At the ML-r2SCAN+U level, Rb2CoPt2O6 (C2/m, monoclinic) shows a distance to the next conduction band of its spin of 0.11 eV.